Surrogate-model predictions

Within ML-estimated HSE06, yttrium substituting for silicon beside tungsten at a hafnium site in zircon-type HfSiO4 is found to have a binding energy (positive if they attract) (W_Hf(-1) + Y_Si(-1) → W_Hf–Y_Si(-2)) of 0.13 eV. Within estimated HSE06, the 1NN complex of Ag at a site normally held by Si with the Al-on-Si substitution in diamond cubic Si (Fd-3m) is found to have a E_B (neutral) of 1.37 eV. Within ML-HSE06, interstitial K next to interstitial K in BN (F-43m) (remark: shallow levels aren't counted) is found to have a E_C − ε(+2/0) of 0.39 eV. The Al_Hf-Be_Hf complex in monoclinic HfO2 was studied in ML-HSE06, where its pair binding energy at total charge 0 equals 1.5 eV. Within surrogate HSE06, Nb on Al's site next to Y on Al's site in α-Al2O3 (remark: shallow levels aren't counted) is found to have a thermodynamic charge transition level (-1/-2) from the valence band of 7.52 eV. Within ML-estimated HSE06, interstitial sulfur diffusion in GeO2 (P3121) (α-quartz, charge -2) is found to have a rate-limiting migration barrier of 0.47 eV. Within estimated r2SCAN, Ba migration by the vacancy mechanism in TaC (Fm-3m) (rock-salt, on Ta's site, paired with a vacancy of Ta) is found to have a diffusion barrier of 4.73 eV. A Na interstitial adjacent to a vanadium interstitial in wurtzite gallium(III) nitride was studied in ML-estimated hybrid DFT (HSE06), where its binding energy of the complex (Fermi energy at the valence band edge, positive = bound) equals -1.07 eV. Within ML-HSE06, Lu at a site normally held by Ti and a vacant O site side by side in anatase TiO2 (I41/amd) (remark: shallow levels aren't counted) is found to have a transition level above valence band (+2/+1) of 0.75 eV. Within surrogate HSE06, As replacing a Sc atom next to substitutional Mo on the Sc sublattice in C-type Sc2O3 is found to have a binding energy (positive if they attract) (As_Sc(+2) + Mo_Sc(+1) → As_Sc–Mo_Sc(+3)) of -0.04 eV. A nearest-neighbor pair of interstitial O and a Mo atom occupying a Ga site in monoclinic Ga2O3 was studied in ML-predicted HSE06 (remark: shallow levels aren't counted), where its +1/0 level, VBM-referenced equals 2.63 eV. The La_Sn-Si_Sn pair in rutile SnO2 was studied in ML-predicted HSE06, where its reaction energy gain for La_Sn(0) + Si_Sn(+1) → La_Sn–Si_Sn(+1) equals 1.13 eV.